Estimated by a model fitted to DFT

ML-r2SCAN+rVV10 predicts that the I4/mmm Ca4Bi2O (001)/Fm-3m MgO (100) interface has a W_sep of 0.47 J/m^2. ML-r2SCAN+rVV10 gives the Pnma Nb2C (011)/P-421c Pd4Se (100) interface a W_sep of 4.16 J/m^2. ML-r2SCAN+rVV10 gives the R-3c LaCuO3 (01-12)/Fm-3m NaCl (110) interface (remark: this method failed a lab check: work of separation) a W_sep of 0.65 J/m^2. ML-r2SCAN+rVV10 gives Fm-3m Fe3Si(111) on Cmcm InVO4(010) (remark: this method failed a lab check: work of separation) a W_sep of 2.23 J/m^2.